Estimates for ideal, clean interfaces

At the ML-predicted r2SCAN+rVV10 level, P63/mcm Ta5N6(10-10) on Pm-3m YAg(110) shows a work per unit area to separate the interface into two free surfaces of 3.19 J/m2.

According to ML-predicted r2SCAN+rVV10, Al3Sc(111) on BaO(110) (rock salt structure) (remark: this method failed a lab check: a work of adhesion's change between two substrates) has a reversible work per unit area to separate the interface into two free surfaces of 1.32 J/m2.

According to ML-predicted r2SCAN+rVV10, P63/mmc Ti2AlN(0001) on R-3m MoB2(10-14) has a work per unit area to separate the interface into two free surfaces of 5.04 J/m2.

At the ML-predicted r2SCAN+rVV10 level, Fd-3m Gd2Ti2O7(110) on F-43m BeS(110) shows a work per unit area to separate the interface into two free surfaces of 1.1 J/m2.

According to ML-predicted r2SCAN+rVV10, I4/mcm TiSb2(101) on P4/mbm Nb3Si2(100) has a work per unit area to separate the interface into two free surfaces of 2.86 J/m2.

At the ML-predicted r2SCAN+rVV10 level, Ru(0001)/ZnO(10-10) (remark: this method failed a lab check: work of separation) shows a work per unit area to separate the interface into two free surfaces of 1.92 J/m2.

At the ML-predicted r2SCAN+rVV10 level, Cd(0001)/Mo3Ga(111) shows a work per unit area to separate the interface into two free surfaces of 2.53 J/m2.

According to ML-predicted r2SCAN+rVV10, P63/mmc MoS2(0001) on R-3m YOF(0001) has a work per unit area to separate the interface into two free surfaces of 0.31 J/m2.

At the ML-predicted r2SCAN+rVV10 level, BaMgF4(010)/YScO3(001) shows a work per unit area to separate the interface into two free surfaces of 1.16 J/m2.

At the ML-predicted r2SCAN+rVV10 level, P63/mmc Hf(0001) on P63/mmc Ti(10-11) shows a work per unit area to separate the interface into two free surfaces of 4.08 J/m2.

At the ML-predicted r2SCAN+rVV10 level, BaNb7O9(001)/Ti4O5(001) shows a work per unit area to separate the interface into two free surfaces of 1.39 J/m2.

According to ML-predicted r2SCAN+rVV10, P-3m1 NiTe2(0001) on P63/mcm Sc5Si3(0001) has a work per unit area to separate the interface into two free surfaces of 2.26 J/m2.

At the ML-predicted r2SCAN+rVV10 level, PdTe(0001)/Zr3O(0001) shows a work per unit area to separate the interface into two free surfaces of 3.47 J/m2.

According to ML-predicted r2SCAN+rVV10, Mo3Ge(100)/Bi2GeO5(100) (remark: this method failed a lab check: work of separation) has a work per unit area to separate the interface into two free surfaces of 2.76 J/m2.

According to ML-predicted r2SCAN+rVV10, Cu(111)/Ba2ZnN2(101) (remark: this method failed a lab check: work of separation) has a work per unit area to separate the interface into two free surfaces of 0.77 J/m2.

According to ML-predicted r2SCAN+rVV10, Ni(111)/PrOBr(001) (remark: this method failed a lab check: work of separation) has a work per unit area to separate the interface into two free surfaces of 0.53 J/m2.

According to ML-predicted r2SCAN+rVV10, BaO(100)/PrBr3(10-11) has a work per unit area to separate the interface into two free surfaces of 0.29 J/m2.

At the ML-predicted r2SCAN+rVV10 level, CrB4(100)/Si3Ge(110) [diamond structure (100)] (remark: this method failed a lab check: work of separation) shows a work per unit area to separate the interface into two free surfaces of 4.12 J/m2.

According to ML-predicted r2SCAN+rVV10, TiO2(101) [P4_2/mnm]/Rb2S(111) has a work per unit area to separate the interface into two free surfaces of 0.36 J/m2.

According to ML-predicted r2SCAN+rVV10, Co2MnSi(110)/Ba2OTe(001) (remark: this method failed a lab check: work of separation) has a work per unit area to separate the interface into two free surfaces of 0.77 J/m2.

According to ML-predicted r2SCAN+rVV10, Ag2BaSnS4(100)/As2Te3(001) has a work per unit area to separate the interface into two free surfaces of 0.32 J/m2.

According to ML-predicted r2SCAN+rVV10, ZnSiAs2(100)/tetragonal BaTiO3(100) has a work per unit area to separate the interface into two free surfaces of 0.4 J/m2.

According to ML-predicted r2SCAN+rVV10, Nb2O5(100)/Rb2PtS2(011) has a work per unit area to separate the interface into two free surfaces of 0.56 J/m2.

At the ML-predicted r2SCAN+rVV10 level, As(0001)/tetragonal YSi2(001) shows a work per unit area to separate the interface into two free surfaces of 0.61 J/m2.